All values below are estimates from a machine-learned model of what the named method would give, not calculations or measurements. Some random noise has been added.

The ML-HSE06 hybrid DFT binding energy (positive if they attract) (between neutral defects) for a defect pair of a nickel substitutional on germanium and an antimony substitutional on germanium in zinc-blende Si0.5Ge0.5 (ordered alloy) is 1.35 eV.
The short answer is that the ML-HSE06 hybrid DFT cumulative binding energy for the dopant-decorated vacancy Zn3AsV in diamond cubic Si (Fd-3m) (remark: all defects neutral) is about 7.1 eV.
According to ML-HSE06 hybrid DFT, the binding energy of the complex (positive = bound) for neutral pair from neutral constituents for a defect pair of a substitutional sulfur impurity and the tantalum interstitial in diamond-cubic Ge equals about 2.12 eV.
If ML-HSE06 hybrid DFT is used for the Pt-Li pair (Ptᵢ–Li_Ge) in zinc-blende Si₀.₅Ge₀.₅ (ordered mixed crystal), the resulting pair binding energy for neutral pair from neutral constituents (isolated defects minus complex) is 4.25 eV.
Evaluating the full dissociation energy (cost of separating the cluster into a vacancy and individual dopants, all neutral) for a vacancy with one Bi and three N on neighbouring lattice sites in diamond-cubic germanium with ML-HSE06 hybrid DFT gives 7.4 eV.
With exchange and correlation described by ML-HSE06 hybrid DFT, the binding energy of the complex for neutral pair from neutral constituents (energy released on pairing) for an interstitial carbon atom adjacent to an interstitial zirconium atom in zinc blende Si0.5Ge0.5 (modeled as an ordered alloy) is 1.8 eV.
Question: For chromium at an interstitial site adjacent to a magnesium substitutional in diamond cubic Si, what is the pairing energy for neutral defects (energy cost of separating the pair) in ML-HSE06 hybrid DFT? Answer: about 2.1 eV.
The ML-HSE06 hybrid DFT result for the association energy (neutral defects, energy cost of separating the pair) of a N_Ge-Ni_Ge pair in α-germanium is 1.3 eV.
Checked the ML-HSE06 hybrid DFT association energy for neutral pair from neutral constituents (energy cost of separating the pair) for the complex formed by a vanadium substitutional on silicon and the niobium interstitial in zincblende SiGe (ordered alloy) and got 2.0 eV.
Q: What is the ML-HSE06 hybrid DFT trapping energy (energy released when the neutral cluster binds one more neutral interstitial) for the Ta_i defect held at a dopant-vacancy complex of composition Sn4V in diamond-cubic germanium (#227)? A: 2.4 eV.
When a single B3PV defect in Si (silicon) (remark: all defects neutral) is treated with ML-HSE06 hybrid DFT, the total vacancy-dopant binding energy is 3.8 eV.
This section concerns a cluster of one In and three Mg substituted next to a vacancy in diamond-cubic Ge (Fd-3m), whose overall cluster binding energy (all species neutral, positive when more stable than the fully separated parts) in ML-HSE06 hybrid DFT is about 4.3 eV.
For the Au_i defect held at the Ge2V cluster in diamond cubic Si (remark: all defects neutral), the ML-HSE06 hybrid DFT interstitial trapping energy is about 5.3 eV.
With exchange and correlation described by ML-HSE06 hybrid DFT, the binding energy (positive if they attract) (between neutral defects) for a nearest-neighbor Co(Si)–C(i) pair in diamond cubic elemental silicon is about 2.0 eV.
